ML-r²SCAN predicts that Sc₇Ti₂₀O₁₄ (P4/nmm) has a bare plasma frequency ω_pl of 2.21 eV.
ML-r2SCAN+rVV10 with HSE06 band edges predicts that the HfSiS–MoSSe monolayer (S side down) interface (remark: this method failed a lab check) has an electron Schottky barrier of 0.48 eV.
ML-r²SCAN gives amorphous hafnium calcium magnesium oxynitride (Hf₀.₆₃Ca₀.₂₁Mg₀.₁₆O₀.₅₁₆N₀.₇₄₃) (remark: a learned potential made the glass) a static k value of 20.1.
ML-r²SCAN predicts that Ce2N2S (P-3m1) has an enthalpy of formation of -1.97 eV/atom.
ML-r2SCAN+rVV10 with HSE06 band edges predicts that TiSi₂ (021) (Cmcm)/orthorhombic RuAs₂ (010) (remark: this method failed a lab check) has an electron Schottky barrier of -0.07 eV.
ML-HSE gives a F monovacancy (V(F)) in BaCuF₆ (P1̄) (remark: further charges may be stable) a (0/−) defect level above the top of the valence band of 2.38 eV.
ML-r²SCAN predicts that Ba₃Sb₂B₂Te (Cm) has a r2SCAN high-frequency relative permittivity of 7.62.
ML-r2SCAN+rVV10 with HSE06 band edges predicts that body-centered tetragonal In (001)/trigonal La₂O₂Se (011̄1) (remark: this method failed a lab check) has an electron Schottky barrier of 1.24 eV.